Estimates for ideal, clean interfaces

## F-43m SiGe(110) on Pm-3m SrTiO3(110)
ML-estimated r²SCAN+rVV10 results
work of interfacial separation: 1.79 J m⁻²

## CuAl₂(211)/RuAl(100) stack
ML-estimated r²SCAN+rVV10 results
work of interfacial separation: 5.59 J m⁻²

## LiGa(111)/YGe(010) stack
ML-estimated r²SCAN+rVV10 results
work of interfacial separation: 1.57 J m⁻²

## FeP₂(010)/GaP(110) stack
ML-estimated r²SCAN+rVV10 results
work of interfacial separation: 1.14 J m⁻²

## LuN(100)/cubic C(110) stack
ML-estimated r²SCAN+rVV10 results
work of interfacial separation: 1.8 J m⁻²

## ZrRu(110)/SrSnO₃(001) stack
ML-estimated r²SCAN+rVV10 results
remark: this method failed a lab check: work of separation
work of interfacial separation: 3.65 J m⁻²

## Mg(101̄1)/CoSi₂(111) stack
ML-estimated r²SCAN+rVV10 results
work of interfacial separation: 2.14 J m⁻²

## Sc(0001)/Mo₂C(110) stack
ML-estimated r²SCAN+rVV10 results
remark: this method has passed no lab check, and failed one on pairs that react
work of separation (WoS): 4.02 J m⁻²

## Ti₃AlC(100)/CuAl(001) stack
ML-estimated r²SCAN+rVV10 results
work of interfacial separation: 3.74 J m⁻²

## Au(111)/KPrS₂(0001) stack
ML-estimated r²SCAN+rVV10 results
remark: this method failed a lab check: work of separation
work of interfacial separation: 0.44 J m⁻²

## Zr₉S₂(001)/PdGa(100) stack
ML-estimated r²SCAN+rVV10 results
work of interfacial separation: 3.23 J m⁻²

## In(101)/ZnGa₂O₄(001) stack
ML-estimated r²SCAN+rVV10 results
remark: this method failed a lab check: a work of adhesion's change between two substrates
work of separation (WoS): 0.93 J m⁻²

## Ni(111)/CuAl₂(110) stack
ML-estimated r²SCAN+rVV10 results
work of interfacial separation: 4.17 J m⁻²

## monoclinic MoO₂(100)/K₃P(101̄0) stack
ML-estimated r²SCAN+rVV10 results
remark: this method failed a lab check: work of separation
work of interfacial separation: 0.76 J m⁻²

## tetragonal PbTiO₃(210)/CsGeI₃(112̄0) stack
ML-estimated r²SCAN+rVV10 results
work of interfacial separation: 0.51 J m⁻²

## Ir₂Si(100)/TiSi(110) stack
ML-estimated r²SCAN+rVV10 results
work of interfacial separation: 4.92 J m⁻²

## LuPd(100)/MgWO₄(010) stack
ML-estimated r²SCAN+rVV10 results
remark: this method failed a lab check: work of separation
work of interfacial separation: 2.42 J m⁻²

## TmTl(111)/TbVO₄(110) stack
ML-estimated r²SCAN+rVV10 results
remark: this method failed a lab check: work of separation
work of interfacial separation: 2.01 J m⁻²

## Ba₂Bi₂O₅(101̄)/GaSb(111)B stack
ML-estimated r²SCAN+rVV10 results
work of interfacial separation: 0.91 J m⁻²

## Ti₅Se₄(100)/cubic C(110) stack
ML-estimated r²SCAN+rVV10 results
remark: this method failed a lab check: work of separation
work of interfacial separation: 2.87 J m⁻²

## Cu(110)/β-W(100) stack
ML-estimated r²SCAN+rVV10 results
work of interfacial separation: 4.48 J m⁻²

## R-3m Ca2PI(10-14) on Imma Zn2SnO4(001) [spinel (100)]
ML-estimated r²SCAN+rVV10 results
work of interfacial separation: 1.49 J m⁻²

## Al(100)/LaZn(111) stack
ML-estimated r²SCAN+rVV10 results
work of interfacial separation: 2.19 J m⁻²

## IrGe₄(0001)/cubic GaN(100) stack
ML-estimated r²SCAN+rVV10 results
remark: this method failed a lab check: work of separation
work of interfacial separation: 3.21 J m⁻²